{"formula": "monoclinic Mn2HfSe4", "sg": "P2/c", "xc": "ML-HSE", "estimated band gap [eV]": 1.3}
{"formula": "(011) monoclinic ScNi4Hg2Sb3 surface", "sg": "P2/m", "xc": "ML-r²SCAN", "work function [eV]": 4.4}